Estimates, from a fitted model

Columns: ML-estimated band gap [electronvolts]; ML-estimated highest phonon frequency [THz]
BaTiV2S8: 0.9 15.2
Ga<sub>0.9</sub>In<sub>0.1</sub>As<sub>0.134</sub>Sb<sub>0.866</sub>: 0.61 7.38
LuHg4La3O10: 2.9 19.6
C<sub>2</sub>N<sub>2</sub>S<sub>2</sub>Zn: 4.2 62.5
Sm2ZrGeB2S10: 2.3 21.9
As<sub>2</sub>Ba<sub>2</sub>Mn<sub>2</sub>O: 0.78 12.5
Mo<sub>0.4</sub>W<sub>0.6</sub>S<sub>2</sub>: 2.0 13.8
AgBr<sub>2</sub>O<sub>8</sub>V: 2.2 28.3
HgS<sub>4</sub>Tm<sub>2</sub>: 2.0 10.2
CdEuS<sub>4</sub>Sn: 2.2 10.5
As<sub>3</sub>DyNa<sub>9</sub>S<sub>15</sub>Y: 2.7 12.8
KLaSi2O6: 6.8 31.6
La<sub>3</sub>Sb<sub>0.15</sub>CuGe<sub>0.85</sub>Se<sub>7</sub>: 1.9 8.18
CsCeSeS: 2.4 7.40
CsCr<sub>0.25</sub>Ga<sub>0.75</sub>S<sub>2</sub>: 2.3 13.0
CoFeO<sub>3</sub>: 1.5 19.4
libethenite-type Co<sub>2</sub>HO<sub>5</sub>P: 4.0 76.6
Si2H6Te0.03Se0.97: 4.5 75.9
Y<sub>1.99</sub>Rh<sub>0.01</sub>O<sub>3</sub>: 5.3 18.0
BO<sub>3</sub>Pr<sub>3</sub>Te<sub>3</sub>: 1.5 28.6
Cu<sub>1.88</sub>Zn<sub>0.12</sub>O: 2.3 18.8
Cd<sub>4</sub>Ga<sub>3</sub>P<sub>2</sub>: 0.66 8.30
CaIr<sub>0.7</sub>Rh<sub>0.3</sub>O<sub>3</sub>: 0.25 20.5
Ag<sub>2</sub>CdS<sub>4</sub>Sn [I-42m]: 1.7 10.3